Estimates, from a fitted model

For each compound: ML-estimated fundamental band gap [eV]; ML-estimated formation enthalpy [eV/atom]; ML-estimated volume per atom [Å³ per atom]; ML-estimated volume modulus [GPa]; ML-estimated point of fusion [kelvin]
Ba3Pb0.63Bi2.37Se8 = 0.75 -1.17 30.8 40.7 1300
Sr₀.₉₅Ba₀.₀₅Au₂O₄ = 2.0 -1.22 13.93 113 1500
Co1.55Fe1.45O4 (Fd-3m) = 1.6 -1.56 10.23 190 1800
La₃Sc₄In₉Se₂₄ = 1.0 -1.27 25.4 55 1300
CsHoO₂ = 4.7 -3.00 18.36 86 2000
CsIn₃FeS₆ = 1.8 -0.89 26.1 33.8 1300
K2LiScI6 = 2.9 -1.54 38.0 14.0 810
TlCu₁.₄₃Fe₀.₅₇Se₂ = 0.8 -0.31 21.9 39.3 970
Ni₂W₀.₉₅Te₀.₀₅O₅ = 2.9 -1.72 10.58 166 1800
Na2TeBr6 = 2.3 -1.02 32.0 15.5 740
Bi₂CuO₆ = 1.1 -0.83 12.81 117 1200
TaBiN₂O = 1.2 -1.03 13.45 173 1600
Mn0.4Fe0.6CO3 = 3.6 -1.65 10.10 109 1200
Cs₃Rb₉B₃As₇ = 1.8 -0.46 36.8 14.5 850
AlP₀.₉₃Sb₀.₀₇ = 2.1 -0.75 21.0 87 2100
PbBi₀.₇Sb₀.₃O₂Cl = 2.6 -1.36 19.28 52 1000
Li₂Ge₀.₉Si₀.₁O₃ = 6.0 -2.33 10.61 70 1400
KTaAg₂Se₄ = 2.0 -0.70 28.3 19.2 960
H₃Nb₉(TeO₈)₄ = 3.2 -2.23 13.15 84 1300
Cd₂AsH₁₂Hf₄Cl₅ = 2.7 -0.74 14.76 33.1 820
Tl₀.₁₅Cu₁.₈₅ZnGeS₄ = 2.1 -0.57 19.12 81 1200
SbTeBr = 1.4 -0.33 31.8 22.9 670
BaMg₂N₂ (I4/mmm) = 2.3 -0.84 16.06 80 1600
PrSrAsO = 1.6 -2.43 23.3 71 2000